Machine-learning estimates, not calculations

HfO2 (hafnium dioxide) (P21/c), N_i diffusion, monoclinic, 1- charge state | ML-estimated hybrid DFT (HSE06) | migration barrier 2.09 eV
Y2O3 (yttrium(III) oxide) (Ia-3), Ni_i diffusion, bixbyite, 1+ charge state | ML-predicted DFT (r2SCAN) | migration barrier 0.89 eV
GaN (gallium(III) nitride) (P63mc), S_i diffusion, wurtzite, 2- charge state | ML-estimated hybrid DFT (HSE06) | migration barrier 1.29 eV
La2O3 (P-3m1), Ta migration by the vacancy mechanism, hexagonal, on La's site, paired with a vacancy of La, charge -3 | estimated hybrid DFT (HSE06) | migration barrier 1.89 eV
GeO2 (P42/mnm), Sb migration by the interstitial mechanism, rutile, charge +5 | ML-DFT (r2SCAN) | migration barrier 1.96 eV
InGaAs2 (P-4m2), Hf_i diffusion, ordered zinc-blende, 2+ charge state | surrogate DFT (r2SCAN) | migration barrier 1.2 eV
Si2N2O (disilicon dinitride oxide) (Cmc21), S_i diffusion, orthorhombic, 2+ charge state | ML-predicted hybrid DFT (HSE06) | migration barrier 1.02 eV
Al2O3 (aluminium oxide) (R-3c), diffusion of oxygen-site carbon via oxygen vacancies, corundum, 2+ charge state | estimated hybrid DFT (HSE06) | migration barrier 2.69 eV